A fitted model's guesses for materials that may not exist

With ML-r²SCAN, we obtain for rhombohedral GaIn₃Na₄O₈ (space group R-3m) a refractive index of 1.87.
With ML-HSE, we obtain for majindeite (Mg₂Mo₃O₈) a refractive index of 2.33.
Calculations on tetragonal BrNdO₄Sb₂ (space group P4/mmm) with ML-HSE yield a refractive index of 2.35.
With ML-r2SCAN and r2SCAN+rVV10, we obtain for cubic ordered Mg₀.₇₅Cd₀.₂₅Se (space group P-43m) a refractive index of 2.16.
With ML-r2SCAN+U+rVV10 and HSE06, we obtain for TiGe2F6 (space group C2/c) a refractive index of 1.664.
Calculations on cubic tricesium antimonide (Cs₃Sb) (space group Fm-3m) with ML-HSE yield a refractive index of 2.58.
Calculations on orthorhombic LiNbO₇Se₂ (space group Cmcm) with ML-HSE yield a refractive index of 1.96.
Calculations on monoclinic Ba₂Cs₂O₃ (space group P2₁/c) with ML-r2SCAN, of the electrons alone, at long wavelengths yield a refractive index of 1.93.
With ML-r2SCAN+U and HSE06, we obtain for tetragonal Mo₂O₇Sc₂ (space group I4₁/a) a refractive index of 2.42.
With ML-r²SCAN, we obtain for trigonal iron(III) tellurate (Fe₂TeO₆) (space group P321) a refractive index of 2.40.
Calculations on monoclinic Al₄Bi₄SSe₁₀Te (space group C2/m) with ML-r2SCAN and r2SCAN+rVV10 yield a refractive index of 3.13.
With ML-HSE, we obtain for orthorhombic BiITe₈Y₂ (space group Cmmm) a refractive index of 3.56.
With ML-r2SCAN, of the electrons alone, at long wavelengths, we obtain for ScNb3O9 (space group C2/c) a refractive index of 2.03.
Calculations on monoclinic AcGeS₃ (space group P2₁/c) with ML-r²SCAN yield a refractive index of 2.41.
With ML-r2SCAN and r2SCAN+rVV10, we obtain for Ga2AlAs3 (space group I-4m2) a refractive index of 3.19.
With ML-r2SCAN and r2SCAN+rVV10, we obtain for Mg7Sn5TeS11 (space group P-1) a refractive index of 2.90.
With ML-HSE, we obtain for ZnMnSiO4 (space group R-3) a refractive index of 1.71.
With ML-r2SCAN+U and HSE06, we obtain for tetragonal BiCoO₆Sr₂ (space group I4/m) a refractive index of 2.33.
With ML-HSE, we obtain for hexagonal silver iron oxide (AgFeO₂) (space group P622) a refractive index of 2.41.
With ML-r²SCAN, we obtain for monoclinic Ga₄O₈Zr (space group P2₁/c) a refractive index of 1.94.
With ML-HSE, we obtain for tetragonal Ba₃BiFO₄ (space group I4/mcm) a refractive index of 1.94.
With ML-r²SCAN, we obtain for orthorhombic Ba₂O₃Zn (space group Imm2) a refractive index of 2.03.
Calculations on tetragonal Ba₃MnO₇Sn (space group I4mm) with ML-HSE yield a refractive index of 2.21.
Calculations on monoclinic H₂K₂O₅P₂ (space group C2/c) with ML-r²SCAN yield a refractive index of 1.507.